Estimates, from a fitted model

For each compound: ML-estimated thermal conductivity [W/(m K)]; ML-estimated volume per atom [Å³]
Zr3Sr4Se10 (Fmmm) is 0.8, 27.0
HfCaSi2O7 is 4.0, 12.29
Y0.1Sc4.9S6 is 16, 18.84
PtSeS is 15, 19.34
CdIn2Se2O2 is 2.6, 20.7
Cu4NaP3 is 21, 15.02
Ni4Hf2P3 is 3.5, 12.96
Fe3As is 8, 12.53